Surrogate-model predictions

corundum Al₂O₃ in R3̄c, No. 167, diffusion of Al-site Zn via Al vacancies, triply negative; ML-estimated r2SCAN; migration barrier: 2.43 eV